Output of a DFT surrogate for real and hypothetical materials (not simulated directly)

We ran ML-r²SCAN on CeIr2Si2 (I4/mmm) and found that its ωp is 2.94 eV. When CaGe2Ga6 (P4/mmm) is calculated with ML-r²SCAN, the ωp is 6.74 eV. We ran ML-r²SCAN on In10Ga5Ir9Pt6 (R-3m) and found that its ωp is 3.56 eV. When Ba3Sb4 (Cmcm) is calculated with ML-r2SCAN+rVV10, the ωp is 1.27 eV.